Machine-learning estimates, not calculations

ferroelectric orthorhombic HfO$_2$(110) covered by AlN(10-10) by estimated r2SCAN+rVV10 -> work of separation 2.92 J/m^2
ScSb(100) covered by Co$_2$FeGa(100) by estimated r2SCAN+rVV10 -> work of separation 3.16 J/m^2
Fm-3m Al(111) on P-62m Pd2Si(0001) by estimated r2SCAN+rVV10 -> work of separation 2.76 J/m^2
SnF$_4$(001) covered by ZrS(001) by estimated r2SCAN+rVV10 (remark: this method failed a lab check: work of separation) -> work of separation 1.26 J/m^2
BeTe(110) covered by KH(110) by estimated r2SCAN+rVV10 -> work of separation 1.13 J/m^2
SnSe(100) [Pnma] covered by YB$_{12}$(110) by estimated r2SCAN+rVV10 (remark: this method failed a lab check: work of separation) -> work of separation 1.12 J/m^2
SnS$_2$(0001) covered by PdHg(101) by estimated r2SCAN+rVV10 (remark: this method failed a lab check: work of separation) -> work of separation 0.74 J/m^2
Cmcm TiSi2(001) on P6/mmm ScB2(11-20) by estimated r2SCAN+rVV10 -> work of separation 3.21 J/m^2
AlInP$_2$(001) [zincblende (100)] covered by Ba$_2$NF(10-14) by estimated r2SCAN+rVV10 -> work of separation 1.3 J/m^2
CaTe(100) covered by KMgF$_3$(100) by estimated r2SCAN+rVV10 -> work of separation 0.45 J/m^2
interface between Ag(111) and corundum-structured In$_2$O$_3$(0001) by estimated r2SCAN+rVV10 (remark: this method failed a lab check: a work of adhesion's change between two substrates) -> work of separation 1.21 J/m^2
Rh(111) on N-ended TaN(10−12) (tungsten carbide structure) by estimated r2SCAN+rVV10 (remark: this method has passed no lab check, and failed one on pairs that react) -> work of separation 2.8 J/m^2
KAuO$_2$(010) covered by InN(11-20) by estimated r2SCAN+rVV10 -> work of separation 0.51 J/m^2
LiC(101) covered by Pr$_2$O$_2$S(01-11) by estimated r2SCAN+rVV10 -> work of separation 0.93 J/m^2
YNi$_2$(100) covered by NbGa$_3$(001) by estimated r2SCAN+rVV10 -> work of separation 2.98 J/m^2
AgScSe$_2$(10-12) covered by Pt(100) by estimated r2SCAN+rVV10 (remark: this method failed a lab check: work of separation) -> work of separation 2.11 J/m^2